Predictions of a model fitted to DFT for possibly hypothetical materials (not first-principles results).

ML-DFT-r2SCAN run on GeCoPtMn (F-43m) finished: R(650 nm) = 43.1 %
ML-DFT-r2SCAN run on Ca3Fe4Al4 (I-43m) finished: R(650 nm) = 55.7 %
ML-DFT-r2SCAN run on Ga3Mg4DyLaCa5 (P4/mmm) finished: R(650 nm) = 60.2 %
ML-DFT-r2SCAN run on Be2HoSi2 (I4/mmm) finished: R(650 nm) = 52.2 %
ML-DFT-r2SCAN run on Zn2LaGe2 (I4/mmm) finished: R(650 nm) = 59.2 %
ML-DFT-r2SCAN run on Ni5Co5Zn4Al2 (P2/m) finished: R(650 nm) = 63.1 %
ML-DFT-r2SCAN run on Rh2Fe2VHf (I4/mmm) finished: R(650 nm) = 57.4 %
ML-DFT-r2SCAN run on SnV3 (Pm-3n) finished: R(650 nm) = 55.9 %
ML-DFT-r2SCAN run on Pd4Co2Mn9La4 (I-42d) finished: R(650 nm) = 53.9 %
ML-DFT-r2SCAN run on YMg4In (F-43m) finished: R(650 nm) = 69.7 %
ML-r2SCAN+rVV10 run on Sc2Ba2Ge2O (I4/mmm) finished: R(650 nm) = 38.4 %
ML-DFT-r2SCAN run on La4Sc6AlAg2Pt9 (P4mm) finished: R(650 nm) = 58.6 %